Machine-learning estimates for materials that may not exist

| Crystal | Symmetry | System | Method | Remark | Result |
|---|---|---|---|---|---|
| Ag₈Rh₇BiSe₁₆ | Cm, #8 | - | ML-r2SCANh | - | estimated band gap 0.59 eV |
| AcMg₃Bi₃(145̄0) surface | R3̄, #148 | - | ML-r2SCAN+rVV10 | - | ionization energy 4.20 eV |
| 1T-TaS₂–1L-ZrSe₃ interface | - | - | ML-r2SCAN+rVV10 with HSE06 band edges | this method failed a lab check | electron barrier 0.64 eV |
| VRe₄Si₄(001) surface | I4/mmm, #139 | - | ML-RPBE | - | adsorption energy of H by RPBE -0.46 eV |
| delafossite PtCoO₂ (011̄2)/orthorhombic Bi₂TeO₅ (100) | - | - | ML-r2SCAN+rVV10 with HSE06 band edges | this method failed a lab check | electron barrier 0.98 eV |
| amorphous silicon boron oxynitride (Si₀.₈B₀.₂O₀.₁₃₁N₁.₁₇₉) | - | - | ML-r2SCAN+rVV10 | a learned potential made the glass | density 2.90 g/cm³ |
| (Cs3O)CdCl3 | Pnma | - | ML-r2SCAN+rVV10 | without LO-TO splitting | top optical phonon 509 cm-1 |
| Sn12H10Se12Pb3 | C2/c | - | ML-DFT-HSE06 | - | estimated band gap 1.33 eV |
| BaZrO3/LaAl0.25Lu0.75O3 on SrZr0.75Sn0.25O3(001) | - | - | an ML model of a dielectric-dependent hybrid+SOC | this method failed a lab check | hole barrier from the first layer into the second -0.85 eV |
| a-Al₀.₉₂Sn₀.₀₄Ti₀.₀₄Ox | - | - | ML-r2SCAN+rVV10 | a learned potential made the glass | Young's modulus 163 GPa |
| CdSe | P63mc | Li on Cd's site, in the growth that favours it most | ML-r2SCAN+rVV10 with HSE06 band edges | further charges may be stable | formation energy with Fermi level in mid gap 0.34 eV |
| amorphous SiO₂/HfO₂ with a mixed-oxide dipole layer (50% Li, 50% Sr) | - | - | ML-DFT-r2SCAN | a learned potential made the glass; this method failed a lab check; the HfO2 is largely crystalline | threshold shift -1.048 V |
| HfIn₃ | Pm3̄m, #221 | - | ML-DFT-r2SCAN | - | bulk modulus 83 GPa |
| ScHf₃N₂ | P6₃/mmc, #194 | - | ML-DFT-r2SCAN | - | phonon-limited resistivity at 300 K 73 μΩ cm |
| HgMn₅O₇F | R3m, #160 | - | ML-r2SCAN+U | - | mean electron mass 1.27 m_e |
| face-centered cubic Rh | - | Cu at infinite dilution | ML-DFT-r2SCAN | - | heat of solution from its element 0.30 eV |